Estimated by a model fitted to DFT

| Formula | System | Functional | Remark | +3/+2 thermodynamic level (from VBM) [eV] |
|---|---|---|---|---|
| c-BAs | nearest-neighbor pair of Mo replacing a B atom and substitutional As on the B sublattice | ML-HSE06 | shallow levels aren't counted | 0.21 |